# Values estimated by a neural network for possibly hypothetical materials (not calculations)

ML-r²SCAN+rVV10 run on cubic Co3 Cu1 Ga4 (Im-3m, cubic) finished: formation energy per atom = -0.13 eV/atom
ML-r2SCAN meta-GGA run on cubic Fe7 Ga1 (Im-3m, cubic) finished: plasma energy ħω_p = 5.22 eV